Within ML-r²SCAN, orthorhombic lithium metatitanate (space group Immm) is found to have a static εr of 68.
Within ML-r²SCAN, monoclinic Zr2Sc2O7 (space group C2/m) is found to have a static εr of 12.8.
monoclinic VSnMgCuO6 (space group P21/c) was studied in ML-r²SCAN+U and HSE06, where its static εr equals 14.5.
Within ML-r²SCAN, cubic BiGaO5C (space group P-43m) is found to have a static εr of 17.9.
Within ML-r²SCAN and r²SCAN+rVV10, monoclinic C8H16Au2N8S (space group C2/m) is found to have a static εr of 4.53.
Within ML-r²SCAN and r²SCAN+rVV10, Ba6Te3Se2S (space group C2/m) is found to have a static εr of 12.2.
triclinic osmium tetraphosphide (space group P-1) was studied in ML-r²SCAN, where its static εr equals 18.6.
monoclinic BeNa2B2O5 (space group C2/c) was studied in ML-r²SCAN, where its static εr equals 5.70.
Within ML-r²SCAN, monoclinic potassium lutetium double phosphate (space group P21/m) is found to have a static εr of 8.6.
monoclinic NbAlPbO5 (space group C2/c) was studied in ML-r²SCAN, where its static εr equals 67.
Within ML-r²SCAN and r²SCAN+rVV10, monoclinic Al2LiRbSe4 (space group C2/m) is found to have a static εr of 8.0.
hexagonal Mg2CaAsSb (space group P-6m2) was studied in ML-r²SCAN, where its static εr equals 15.5.
Within ML-r²SCAN and r²SCAN+rVV10, monoclinic Ge2SiSe4 (space group P21/c) is found to have a static εr of 16.5.
Within ML-r²SCAN+U and HSE06, monoclinic V2La2O7 (space group C2/c) is found to have a static εr of 17.7.
Within ML-r²SCAN, rhombohedral BiBaS3 (space group R3) is found to have a static εr of 20.5.
Within ML-r²SCAN+rVV10, triclinic Ga4Al2Ba3O12 (space group P-1) is found to have a static εr of 9.2.
trigonal scandium oxysulfide (space group P-3m1) was studied in ML-r²SCAN, where its static εr equals 16.4.
Within ML-r²SCAN, Zn3Ta4O13 (space group Cc) is found to have a static εr of 44.7.
Within ML-r²SCAN and HSE06, CoNpF6 (space group C2/m) is found to have a static εr of 6.7.
Sr2La2NiTe2O12 (space group R-3) was studied in ML-r²SCAN+U and HSE06, where its static εr equals 17.9.
Within ML-r²SCAN, triclinic Na2CsB6P12 (space group P1) is found to have a static εr of 8.8.
TlGaS3 (space group P63cm) was studied in ML-r²SCAN, where its static εr equals 16.8.
Within ML-r²SCAN, rhombohedral Ti4GaSbO12 (space group R3) is found to have a static εr of 36.2.
monoclinic Al4Li5Na15K4As12 (space group C2/m) was studied in ML-r²SCANh, where its static εr equals 13.5.
Cu2MgSiTe3S (space group P1) was studied in ML-r²SCAN+rVV10, where its static εr equals 10.2.
Within ML-r²SCAN, monoclinic Ga2Mg2CaAs4 (space group Cm) is found to have a static εr of 20.2.
monoclinic IrNb2NaO6 (space group P21/c) was studied in ML-r²SCAN and HSE06, where its static εr equals 28.8.
Within ML-r²SCANh, CaMgZnN2 (space group C2) is found to have a static εr of 14.5.
Within ML-r²SCAN, orthorhombic HoAlB2O6 (space group Pmmn) is found to have a static εr of 10.4.
Within ML-r²SCAN+rVV10, Cs3K3I2F4 (space group Immm) is found to have a static εr of 6.7.
Within ML-r²SCAN and r²SCAN+rVV10, triclinic V2MnO2F8 (space group P-1) is found to have a static εr of 7.2.
orthorhombic Y2SrGe2O8 (space group Pnma) was studied in ML-r²SCAN, where its static εr equals 10.3.